Machine-learning estimates, not calculations

Fm-3m ScSe(100) on Pnma Ba3GeO(010) | ML-estimated r2SCAN+rVV10 (remark: this method failed a lab check: work of separation) | W_sep: 0.83 J m-2
P42/mnm MoO2(100) on C2/m TaTe2(20-1) | ML-estimated r2SCAN+rVV10 | W_sep: 0.35 J m-2
Pm-3n Nb3Au(111) on P-62m CaAgP(10-10) | ML-estimated r2SCAN+rVV10 (remark: this method failed a lab check: work of separation) | W_sep: 2.97 J m-2
PdGe(101) on top of RbAgO(110) | ML-estimated r2SCAN+rVV10 (remark: this method failed a lab check: work of separation) | W_sep: 0.57 J m-2
Hf2Si(001) on top of TaP(001) | ML-estimated r2SCAN+rVV10 | W_sep: 5.21 J m-2
TiSi2(001) [Cmcm] on top of LaVO4(001) | ML-estimated r2SCAN+rVV10 (remark: this method failed a lab check: work of separation) | W_sep: 0.86 J m-2
cubic CdSe(110) on top of SrN2O6(110) | ML-estimated r2SCAN+rVV10 | W_sep: 0.28 J m-2
LaSeF(10-12) on top of KSmS2(0001) | ML-estimated r2SCAN+rVV10 | W_sep: 0.39 J m-2
Pm-3m LaMg(110) on P213 PtAl(110) | ML-estimated r2SCAN+rVV10 | W_sep: 3.08 J m-2
Pnma ZrPtGe(001) on I4/mmm ZrAl3(001) | ML-estimated r2SCAN+rVV10 | W_sep: 3.7 J m-2
cubic SrZrO3(110) on top of WSe2(0001) | ML-estimated r2SCAN+rVV10 | W_sep: 0.35 J m-2
LaZn(110) on top of Cu2SiS3(010) | ML-estimated r2SCAN+rVV10 (remark: this method failed a lab check: work of separation) | W_sep: 2 J m-2
BeSe(111)A on top of KYS2(0001) | ML-estimated r2SCAN+rVV10 | W_sep: 0.24 J m-2
Im-3m W(110) on P2/c GdTaO4(001) | ML-estimated r2SCAN+rVV10 (remark: this method failed a lab check: work of separation) | W_sep: 1.86 J m-2
SiC2N4(100) on top of Ag2BaGeS4(001) | ML-estimated r2SCAN+rVV10 | W_sep: 0.71 J m-2
Cmc21 SrBi2Ta2O9(100) on P63/mmc MoS2(0001) | ML-estimated r2SCAN+rVV10 | W_sep: 0.3 J m-2